Machine-learning estimates (not simulated directly)

When the HfO<sub>2</sub>/crystalline BiPd interface is calculated with ML-r2SCAN (remark: a learned potential made the glass; this method failed a lab check), the EWF is 4.6 eV.